Task: estimate the ML-r²SCAN result for Ga2MgO [Imm2, no. 44].
Answer: colour CIELAB (L*) 80.9

Q: What does ML-r²SCAN give for Ge2Cu7 [Cmcm, no. 63]?
A: The colour CIELAB (L*) is 82.8.

Task: estimate the ML-r²SCAN result for MgZnAl [Imm2, no. 44].
Answer: colour CIELAB (L*) 91.2

Task: estimate the ML-r²SCAN result for Ti4Cu9NiTeAu9 [P-31m].
Answer: colour CIELAB (L*) 79.3

Q: What does ML-r²SCAN give for TbZrRh [P4/nmm]?
A: The colour CIELAB (L*) is 75.8.

Task: estimate the ML-r²SCAN result for Ca2Zn3Pd4 [Cmce, no. 64].
Answer: colour CIELAB (L*) 81.0

Task: estimate the ML-r²SCAN result for Ca2ScPt3Si4 [Cmme, no. 67].
Answer: colour CIELAB (L*) 75.5

Task: estimate the ML-r²SCAN result for Y2RhIn2 [Ibam, no. 72].
Answer: colour CIELAB (L*) 76.4

Task: estimate the ML-r²SCAN result for Sr3CaPt [Pm-3m].
Answer: colour CIELAB (L*) 83.9

Task: estimate the ML-r2SCAN+rVV10 result for KRbBaBe2In2As3 [P4mm, no. 99].
Answer: colour CIELAB (L*) 62.7

Task: estimate the ML-r²SCAN result for Ni4PtAlP [P4/mmm, no. 123].
Answer: colour CIELAB (L*) 82.5

Task: estimate the ML-r²SCAN result for BaTi12Mo3Pd15 [P2_1/m, no. 11].
Answer: colour CIELAB (L*) 78.2

Q: What does ML-r²SCAN give for Mn2TiPb [Fm-3m, no. 225]?
A: The colour CIELAB (L*) is 75.8.

Task: estimate the ML-r²SCAN result for ZrV2 [P6_3/mmc, no. 194].
Answer: colour CIELAB (L*) 83.0

Task: estimate the ML-r²SCAN result for Sr5Ca5YAg4Pt [R3m, no. 160].
Answer: colour CIELAB (L*) 85.2

Q: What does ML-r²SCAN give for Mg8AlNi3Rh4 [I4/mmm, no. 139]?
A: The colour CIELAB (L*) is 80.7.

Task: estimate the ML-r²SCAN result for FeMoPt5Se3 [Pmmn, no. 59].
Answer: colour CIELAB (L*) 77.9

Task: estimate the ML-r2SCAN+U result for Sr3Sn2InO9 [P-3m1, no. 164].
Answer: colour CIELAB (L*) 32.6

Task: estimate the ML-r2SCAN+rVV10 result for Sr2GeSe [Amm2, no. 38].
Answer: colour CIELAB (L*) 62.4

Task: estimate the ML-r²SCAN result for SrRu4As3 [P4/mmm, no. 123].
Answer: colour CIELAB (L*) 73.6

Q: What does ML-r²SCAN give for Mg6SiP2Pd2Pt [C2/m, no. 12]?
A: The colour CIELAB (L*) is 72.0.

Q: What does ML-r2SCAN+rVV10 give for CuIn2Te4 [P4_332, no. 212]?
A: The colour CIELAB (L*) is 61.1.

Task: estimate the ML-r2SCAN+rVV10 result for SnIrS3 [P2_1/m, no. 11].
Answer: colour CIELAB (L*) 69.7

Q: What does ML-r²SCAN give for ordered CaGa0.25Al0.75 [Pmm2, no. 25]?
A: The colour CIELAB (L*) is 80.2.

Task: estimate the ML-r²SCAN result for VNiScSn [P4mm, no. 99].
Answer: colour CIELAB (L*) 76.2

Task: estimate the ML-r²SCAN result for LaMgPdCu [R3m].
Answer: colour CIELAB (L*) 78.0

Q: What does ML-r²SCAN give for Hf5CaSe5 [C2/m]?
A: The colour CIELAB (L*) is 70.0.

Task: estimate the ML-r²SCAN result for LaZnPdIn3 [Pmma, no. 51].
Answer: colour CIELAB (L*) 83.6

Task: estimate the ML-r²SCAN result for Y3ZrZn4 [R-3m, no. 166].
Answer: colour CIELAB (L*) 76.3

Q: What does ML-r²SCAN give for CaAg2Au4Ga [R-3m]?
A: The colour CIELAB (L*) is 88.4.

Q: What does ML-r²SCAN give for YIn8Ga2Pd14 [F-43m, no. 216]?
A: The colour CIELAB (L*) is 78.4.

Task: estimate the ML-r²SCAN result for MnGa17La [R3m, no. 160].
Answer: colour CIELAB (L*) 89.8